# Learned estimates of DFT results (not first-principles results)

ML-r²SCAN+rVV10 run on BaSiN₂(010)/MgSc₂S₄(110) finished: minimum atom–atom distance between film and substrate = 2.42 angstrom
ML-r²SCAN+rVV10 run on NbO(100)/LaRh₂(111) finished: minimum atom–atom distance between film and substrate = 2.23 angstrom
ML-r²SCAN+rVV10 run on trigonal La₂O₃(0001)/Ba₄As₂O(001) finished: minimum atom–atom distance between film and substrate = 2.63 angstrom
ML-r²SCAN+rVV10 run on BaMg₂Sb₂(0001)/SrCO₃(001) finished: minimum atom–atom distance between film and substrate = 2.09 angstrom
ML-r²SCAN+rVV10 run on AlTi₄N₃(0001)/InGaN₂(100) [wurtzite (11-20)] finished: minimum atom–atom distance between film and substrate = 1.98 angstrom
ML-r²SCAN+rVV10 run on Ba₂ZrO₄(110)/YOF(0001) finished: minimum atom–atom distance between film and substrate = 2.22 angstrom
ML-r²SCAN+rVV10 run on TiSe₂(0001)/trigonal Pr₂O₃(0001) finished: minimum atom–atom distance between film and substrate = 3.13 angstrom
ML-r²SCAN+rVV10 run on ZrNi₃(0001)/RuO₂(110) finished: minimum atom–atom distance between film and substrate = 1.92 angstrom
ML-r²SCAN+rVV10 run on BaZrO₃(100)/Y₃TaO₇(010) finished: minimum atom–atom distance between film and substrate = 1.97 angstrom
ML-r²SCAN+rVV10 run on Ag(100)/In₂S₃(001) finished: minimum atom–atom distance between film and substrate = 2.59 angstrom
ML-r²SCAN+rVV10 run on Pd₁₃Te₃(111)/ZrSi₂(010) finished: minimum atom–atom distance between film and substrate = 2.36 angstrom
ML-r²SCAN+rVV10 run on CuTe(001)/Co₂MnSi(110) finished: minimum atom–atom distance between film and substrate = 2.52 angstrom
ML-r²SCAN+rVV10 run on Cu₃Sn(100)/HfIr₃(110) finished: minimum atom–atom distance between film and substrate = 2.55 angstrom
ML-r²SCAN+rVV10 run on AlInN₂(010) [wurtzite (10-10)]/Bi₂O₂Te(101), coincidence cell 3 finished: minimum atom–atom distance between film and substrate = 2.23 angstrom
ML-r²SCAN+rVV10 run on KSnAs(101̄0)/Ti₂AlN(101̄0) finished: minimum atom–atom distance between film and substrate = 2.55 angstrom
ML-r²SCAN+rVV10 run on CuAlS₂(110)/BeO(101̄0) finished: minimum atom–atom distance between film and substrate = 1.86 angstrom
ML-r²SCAN+rVV10 run on Mo(110)/Mg₄Nb₂O₉(0001) finished: minimum atom–atom distance between film and substrate = 2.25 angstrom
ML-r²SCAN+rVV10 run on VRh₃(100)/ZrS(001) finished: minimum atom–atom distance between film and substrate = 2.32 angstrom
ML-r²SCAN+rVV10 run on SrF₂(111)/cubic ZnS(110) finished: minimum atom–atom distance between film and substrate = 2.03 angstrom
ML-r²SCAN+rVV10 run on TmOI(001)/TiAl(101) finished: minimum atom–atom distance between film and substrate = 3.18 angstrom
ML-r²SCAN+rVV10 run on Bi(011̄2)/Ni₃Sn₄(100) finished: minimum atom–atom distance between film and substrate = 2.58 angstrom
ML-r²SCAN+rVV10 run on I4/m Ta4N5(100) on P-4m2 AlInP2(100) [zincblende (110)] finished: minimum atom–atom distance between film and substrate = 1.96 angstrom
ML-r²SCAN+rVV10 run on La₃TaO₇(100)/YSb(100) finished: minimum atom–atom distance between film and substrate = 2.23 angstrom
ML-r²SCAN+rVV10 run on Bi₄Se₃(0001)/BaSnO₃(100) finished: minimum atom–atom distance between film and substrate = 2.93 angstrom